amorphous Sr59Si41 oxynitride with 35% N; ML-DFT-r2SCAN (remark: a learned potential made the glass); formation energy -2.41 eV per atom
amorphous Si–Y–O–N (24.4 at.% Si, 11.5 at.% Y, 60.3 at.% O and 3.8 at.% N); ML-DFT-r2SCAN (remark: a learned potential made the glass); formation energy -3.06 eV per atom
amorphous Al47La37Si16 oxide; ML-DFT-r2SCAN (remark: a learned potential made the glass); formation energy -3.35 eV per atom
amorphous AsSbTeSe (atomic ratio As:Sb:Te:Se = 40:7:16:37); ML-r2SCAN+D3 (remark: a learned potential made the glass); formation energy 0.01 eV per atom
amorphous GeSiTeSe (atomic ratio Ge:Si:Te:Se = 13:20:34:33); ML-r2SCAN+D3 (remark: a learned potential made the glass); formation energy -0.14 eV per atom
amorphous Si25.7Al4.2La3.5Mg1.8O64.8; ML-DFT-r2SCAN (remark: a learned potential made the glass); formation energy -3.02 eV per atom
amorphous Si–Sc–O–N (27.7 at.% Si, 8.3 at.% Sc, 56.3 at.% O and 7.7 at.% N); ML-DFT-r2SCAN (remark: a learned potential made the glass); formation energy -2.81 eV per atom
amorphous SnTeSe (atomic ratio Sn:Te:Se = 26:19:55); ML-r2SCAN+D3 (remark: a learned potential made the glass); formation energy -0.17 eV per atom
amorphous GaGeS (atomic ratio Ga:Ge:S = 6:31:63); ML-r2SCAN+D3 (remark: a learned potential made the glass); formation energy -0.33 eV per atom
amorphous AsSbSe (atomic ratio As:Sb:Se = 16:12:72); ML-r2SCAN+D3 (remark: a learned potential made the glass); formation energy -0.02 eV per atom
amorphous GeSiSe (atomic ratio Ge:Si:Se = 32:20:48); ML-r2SCAN+D3 (remark: a learned potential made the glass); formation energy -0.14 eV per atom
amorphous SbTeSeS (atomic ratio Sb:Te:Se:S = 30:38:22:10); ML-r2SCAN+D3 (remark: a learned potential made the glass); formation energy -0.07 eV per atom
amorphous GeSiSe (atomic ratio Ge:Si:Se = 16:8:76); ML-r2SCAN+D3 (remark: a learned potential made the glass); formation energy -0.17 eV per atom
amorphous Si22.1La13.5O64.4; ML-DFT-r2SCAN (remark: a learned potential made the glass); formation energy -3.25 eV per atom
amorphous Si–Sr–Al–O–N (18.7 at.% Si, 15.3 at.% Sr, 8.5 at.% Al, 42 at.% O and 15.5 at.% N); ML-DFT-r2SCAN (remark: a learned potential made the glass); formation energy -2.60 eV per atom
amorphous Si24.3Y10.9O64.9; ML-DFT-r2SCAN (remark: a learned potential made the glass); formation energy -3.18 eV per atom